About these data: all values are estimated by a machine-learned model of the named method and are neither calculated nor measured. Some random noise has been added.

For Cr replacing In next to a Ni interstitial defect in cubic indium oxide, the estimated DFT-HSE06 E_bind (neutral defects, positive means attraction) is about 0.5 eV.
In the case of the Zr<sub>Zn</sub>–Ni<sub>Zn</sub> complex in cubic zinc telluride, the E<sub>bind</sub> for neutral pair from neutral constituents (> 0 is attractive) from estimated DFT-HSE06 is 1.49 eV.
If estimated DFT-HSE06 is used for interstitial platinum adjacent to interstitial gold (Pt_i–Au_i) in rutile TiO2 (P42/mnm, no. 136), the resulting complex binding energy (isolated defects minus complex) for neutral defects is 1.36 eV.
For reference, the estimated DFT-HSE06 binding energy E$_b$ (neutral pair from neutral constituents, positive means attraction) for a defect pair of a Re substitutional on Al and vanadium at an interstitial site in θ-Al$_2$O$_3$ is about 3.0 eV.
The estimated DFT-HSE06 data give the E$_{bind}$ (neutral pair from neutral constituents, isolated defects minus complex) for silicon-site boron paired with silicon-site chromium in zircon-type ZrSiO$_{4}$ as 1.85 eV.
Evaluating the binding energy (positive if they attract) (between neutral defects) for a cobalt–palladium defect pair (Co(i)–Pd(i)) in beta-Ga2O3 (C2/m) with estimated DFT-HSE06 gives 0.9 eV.
Turning to the H<sub>O</sub>-Nb<sub>i</sub> associate in rock-salt MgO, the estimated DFT-HSE06 E<sub>bind</sub> (neutral pair from neutral constituents, energy released on pairing) amounts to 4.1 eV.
Applied to Co on Ge's site next to Sn on Ge's site in alpha-quartz GeO2 (P3121), estimated DFT-HSE06 gives the binding energy (positive if they attract) (between neutral defects) as 1.3 eV.
In estimated DFT-HSE06, the binding energy of the complex (isolated defects minus complex) for neutral defects associated with an interstitial Sc atom next to an interstitial Pt atom in tetragonal ZrSiO₄ (No. 141) is 1.90 eV.
For a fluorine atom occupying an oxygen lattice site next to the tungsten interstitial in cuprite Cu2O, estimated DFT-HSE06 gives the binding energy (positive if they attract) (between neutral defects) as about 2.51 eV.
